Approximate values from a learned model for possibly hypothetical materials.

ML-r2SCAN run on KNb12C8Se8 (P3m1) finished: imaginary part of the interband dielectric function at 1 eV = 16